Q: What does ML-r2SCAN+rVV10 with HSE06 band edges give for the cubic beryllium sulfide (110)/tetragonal strontium molybdate (001) heterojunction?
A: The valence band offset Ev(BeS) − Ev(SrMoO4) is 2.53 eV.

Task: estimate the ML-r2SCAN on a learned potential's paths result for diffusion of interstitial hydrogen in RbTl(SH)2 (I4/m) (ion charge: 1, path: the easiest).
Answer: migration barrier 0.26 eV